These calculated values have been blurred a little, so none is exact.

Checked the approximate HSE06 binding energy (positive if they attract) (Fermi level at the valence band's top) for Ca on La's site next to Mg on Al's site in rhombohedral LaAlO3 (R-3c) (remark: the host may rearrange around Ca_La–Mg_Al(+2)) and got about 0.63 eV.
The binding energy (positive if they attract) (Fermi level at mid-gap) for Hf on Ge's site next to interstitial H in α-quartz GeO2 (P3121), according to approximate HSE06, is 0.14 eV.
Modelling the Mg_Zr-Ge_Zr complex in monoclinic zirconium dioxide (remark: the host may rearrange around Ge_Zr–Mg_Zr(0)) with approximate HSE06, one finds that the binding energy (positive if they attract) (Ge_Zr(0) + Mg_Zr(0) → Ge_Zr–Mg_Zr(0)) is 1.1 eV.
What does approximate HSE06 give for the binding energy (positive if they attract) (F_O(+1) + F_O(+1) → F_O–F_O(+2)) of the F_O-F_O complex in bromellite (beryllium oxide)? -0.71 eV.
Within approximate HSE06, the binding energy (positive if they attract) (N_C(0) + P_C(+1) → N_C–P_C(+1)) for N on C's site next to P on C's site in C (Fd-3m) comes to about 0.70 eV.
